ML estimates for real and hypothetical materials (not simulated directly).

| formula | theory | remark | work of separation W_sep [J/m2] |
|---|---|---|---|
| InTaO₄(010) (wolframite type)–Al(111) interface | ML-r2SCAN+rVV10 | this method failed a lab check | 1.60 |
| Ca-terminated CaZrO₃(010) (orthorhombic perovskite type)–W(110) interface | ML-r2SCAN+rVV10 | this method failed a lab check | 1.48 |
| Ti-terminated Ti₃AlC₂(0001) (312 MAX type)–Re(0001) interface | ML-r2SCAN+rVV10 | this method failed a lab check | 5.20 |
| Sb(0001) on CoSi(001) (FeSi structure) | ML-r2SCAN+rVV10 | this method failed a lab check | 1.18 |
| ZrSi(210) (FeB type)–Pb(001) interface | ML-r2SCAN+rVV10 | this method failed a lab check | 1.24 |
| Al(111) on CaWO4(001) (scheelite structure) | ML-r2SCAN+rVV10 | this method failed a lab check | 0.57 |
| Cu(001) on TiSi2(111) (C49 structure) | ML-r2SCAN+rVV10 | this method failed a lab check | 2.85 |
| WO₃(010) (monoclinic tungsten trioxide type)–Ta(110) interface | ML-r2SCAN+rVV10 | this method failed a lab check | 2.75 |
| Ta₂C(011̄2) (anti-CdI2 type)–Li(110) interface | ML-r2SCAN+rVV10 | this method failed a lab check | 2.28 |
| Nb₂C(011̄1) (anti-CdI2 type)–Pd(001) interface | ML-r2SCAN+rVV10 | this method failed a lab check | 4.40 |
| OsO₂(101) (rutile type)–Sb(0001) interface | ML-r2SCAN+rVV10 | this method failed a lab check | 0.83 |
| La₂SiO₅(100) (X1 oxyorthosilicate type)–Zn(0001) interface | ML-r2SCAN+rVV10 | this method failed a lab check | 0.84 |
| YAlO₃(001) (orthorhombic perovskite type)–Rh(001) interface | ML-r2SCAN+rVV10 | this method failed a lab check | 1.85 |
| TiN(001) (rock salt type)–In(101) interface | ML-r2SCAN+rVV10 | this method failed a lab check | 1.04 |
| TaB(111) (CrB type)–Ir(001) interface | ML-r2SCAN+rVV10 | this method failed a lab check | 5.79 |
| Si-terminated Mo₃Si(110) (A15 type)–W(110) interface | ML-r2SCAN+rVV10 | this method failed a lab check | 4.65 |
| Li₂CO₃(001) (zabuyelite type)–TiN(001) interface | ML-r2SCAN+rVV10 | this method failed a lab check | 0.51 |
| Sb(0001) on TiSi-ended Ti5Si3(10−11) (Mn5Si3 structure) | ML-r2SCAN+rVV10 | this method failed a lab check | 1.64 |
| In(101) on B-ended TiB2(0001) (aluminium diboride structure) | ML-r2SCAN+rVV10 | this method failed a lab check | 2.42 |
| TiO2-terminated SrTiO₃(001) (cubic perovskite type)–Ag(001) interface | ML-r2SCAN+rVV10 | this method failed a lab check | 0.90 |
| Al₂SiO₅(101) (andalusite type)–Ag(001) interface | ML-r2SCAN+rVV10 | this method failed a lab check | 0.60 |
| CaF₂(110) (fluorite type)–Sn(100) interface | ML-r2SCAN+rVV10 | this method failed a lab check | 0.33 |
| Ga(010) on La2SiO5(100) (X1 oxyorthosilicate structure) | ML-r2SCAN+rVV10 | this method failed a lab check | 0.91 |
| Rh(001) on In2O3(11−20) (corundum structure) | ML-r2SCAN+rVV10 | this method failed a lab check | 2.14 |